Compound; Method; Unrelaxed separation energy per unit area [J m⁻²]
monolayer WSSe (Se side down) on TaN(110); ML-r2SCAN+rVV10; 1.1
monolayer WS2 on Os(0001); ML-r2SCAN+rVV10; 1.3
monolayer BiOCl on PtTe; ML-r2SCAN+rVV10; 0.2
ML ZrSe2 in contact with Tl (0001); ML-r2SCAN+rVV10; 0.6
ML ZrSe2 in contact with ZrSiTe; ML-r2SCAN+rVV10; 0.3
ML Bi2Se3 in contact with Hf (10-10); ML-r2SCAN+rVV10; 5.5
ML HfSe2 in contact with ZrTe2; ML-r2SCAN+rVV10; 0.2
ML PbI2 in contact with ZrTe2; ML-r2SCAN+rVV10; 0.2
monolayer HfS2 on In(101); ML-r2SCAN+rVV10; 0.5
ML WSSe (Se side down) in contact with Tl (0001); ML-r2SCAN+rVV10; 0.4
monolayer SnSe2 on TiTe2; ML-r2SCAN+rVV10; 0.3
ML PtTe2 in contact with Pt (110); ML-r2SCAN+rVV10; 2.2
ML MoSe2 in contact with 1T-TaS2; ML-r2SCAN+rVV10; 0.3
monolayer ZrSe2 on TiN(100); ML-r2SCAN+rVV10; 1.0
ML α-In2Se3 (octahedral In down) in contact with Nb (100); ML-r2SCAN+rVV10; 6.0
monolayer PtSe2 on HfSiS; ML-r2SCAN+rVV10; 0.3
ML SnSe2 in contact with As (01-12); ML-r2SCAN+rVV10; 0.4
monolayer MoSi2N4 on Pt(100); ML-r2SCAN+rVV10; 0.6
ML InSe in contact with CoSi2 (111); ML-r2SCAN+rVV10; 0.3
ML PbI2 in contact with AuIn2 (111); ML-r2SCAN+rVV10; 0.2
ML α-In2Se3 (octahedral In down) in contact with Ru (10-11); ML-r2SCAN+rVV10; 3.7
monolayer MoTe2 on TaS2; ML-r2SCAN+rVV10; 0.4
ML SnSe2 in contact with graphite; ML-r2SCAN+rVV10; 0.3
monolayer ZrS2 on Mo(110); ML-r2SCAN+rVV10; 2.5